Approximate values: calculated results with some random noise added.

Approximate r2SCAN | an interfacial Al_Ge or Al_Si defect in the Si0.5Ge0.5/Si(111) heterostructure (incorporated dose: 1.95x10^14 at/cm2) (remark: the alloy is an ordered stand-in) | energy difference ΔE (Si site in the bulk-like region of Si0.5Ge0.5 minus main interfacial site) | about -0.05 eV
Next is S replacing As at the interface between In0.25Ga0.75As and the GaAs(001) substrate (incorporated dose: 1.56x10^14 at/cm2), where approximate r2SCAN puts the dopant energy on the As lattice site in the second GaAs atomic layer from the interface, relative to the primary interface site at 0.11 eV.
At the approximate r2SCAN level, the energy difference ΔE (Ga site in the bulk-like region of In0.25Ga0.75N minus main interfacial site) for Ga- or In-site B at the In0.25Ga0.75N-on-GaN(0001) interface (incorporated dose: 2.85x10^14 at/cm2) is about 0.0 eV.
The energy difference ΔE (Ga site in the bulk-like region of In0.5Ga0.5As minus main interfacial site) that approximate HSE06 assigns to Ga- or In-site Mn at the In0.5Ga0.5As-on-InP(001) interface (incorporated dose: 1.43x10^14 at/cm2) is about -0.05 eV.
With the approximate HSE06 functional, the energy difference ΔE (Ga site in the bulk-like region of GaAs minus main interfacial site) for Al- or Ga-site In at the Al0.5Ga0.5As-on-GaAs(001) interface (incorporated dose: 1.56x10^14 at/cm2) works out to 0.08 eV.
Question: For Sc replacing Ga at the interface between InAs and the GaSb(001) substrate (incorporated dose: 1.33x10^14 at/cm2), what is the dopant energy on the Ga lattice site in the second GaSb atomic layer from the interface, relative to the primary interface site in approximate HSE06? Answer: 0.02 eV.
The approximate HSE06 data give the energy difference, interstitial in the Ge interior minus principal interface site for interstitial H at the Ge/Si0.25Ge0.75(001) interface (incorporated dose: 1.59x10^14 at/cm2) (remark: the alloy is an ordered stand-in) as 0.1 eV.
Density functional theory with approximate HSE06 puts the E(Si site, 3rd atomic layer of Si) − E(main interface site) for an interfacial Sb_Ge or Sb_Si defect in the Si0.5Ge0.5/Si(001) heterostructure (incorporated dose: 1.69x10^14 at/cm2) (remark: the alloy is an ordered stand-in) at about -0.01 eV.
Evaluating the energy difference ΔE (Si site in the bulk-like region of Si0.75Ge0.25 minus main interfacial site) for Al in place of Ge or Si at the interface of Si0.75Ge0.25 on Si(110) (1.19×10¹⁴ per cm²) (remark: the alloy is an ordered stand-in) with approximate HSE06 gives about 0.0 eV.
Using approximate r2SCAN, we find that the E(Si site, 3rd atomic layer of Si) − E(main interface site) for Te in place of Ge or Si at the interface of Ge on Si(110) (1.59×10¹⁴ per cm²) is about 0.2 eV.
With approximate r2SCAN, the substitutional impurity energy in the fifth atomic plane of silicon, referenced to the principal interfacial site for an interfacial Bi_Ge or Bi_Si defect in the Si0.5Ge0.5/Si(110) heterostructure (incorporated dose: 1.19x10^14 at/cm2) (remark: the alloy is an ordered stand-in) is about 0.0 eV.
We report the approximate r2SCAN energy difference ΔE (Ga site in the bulk-like region of In0.25Ga0.75As minus main interfacial site) for Ga- or In-site Mg at the In0.25Ga0.75As-on-GaAs(001) interface (incorporated dose: 1.56x10^14 at/cm2) as -0.04 eV.
Approximate HSE06 | Al- or Ga-site B at the Al0.25Ga0.75N-on-GaN(0001) interface (incorporated dose: 2.85x10^14 at/cm2) | dopant energy on the Al lattice site in the second Al0.25Ga0.75N atomic layer from the interface, relative to the primary interface site | about 0.02 eV
The approximate HSE06 prediction for the dopant energy on the Ga lattice site in the second In0.5Ga0.5As atomic layer from the interface, relative to the primary interface site of Be in place of Ga or In at the interface of In0.5Ga0.5As on InP(001) (1.43×10¹⁴ per cm²) is 0.01 eV.
Method: approximate r2SCAN; property: dopant energy on the As lattice site in the second In0.5Al0.5As atomic layer from the interface, relative to the primary interface site; structure: C in place of As at the interface of In0.5Al0.5As on In0.5Ga0.5As(001) (1.44×10¹⁴ per cm²); value: 0.08 eV.
